Surrogate-model predictions

{"formula": "Ni₃Se₂(10-11) [R32]/ZnAl₂O₄(110) [Fd-3m] interface", "xc": "estimated r2SCAN+rVV10", "remark": "this method failed a lab check: work of separation", "work of separation [J/m²]": 0.9}
{"formula": "P4/nmm SnO(001) on P4/nmm WO3(001)", "xc": "estimated r2SCAN+rVV10", "work of separation [J/m²]": 0.6}